Machine-learning estimates for real and hypothetical materials (not first-principles results):

triclinic CuNiS₂ (P1̄, triclinic), (010) face by ML-r2SCAN meta-GGA → vacuum work function 5.72 eV
P21 HfZrO4(001) [ferroelectric hafnia (100)] on P-4m2 AlInP2(100) [zincblende (110)] by ML-r2SCAN+rVV10 with HSE06 band edges → valence band discontinuity ΔEv (positive if higher in HfZrO₄) -3.27 eV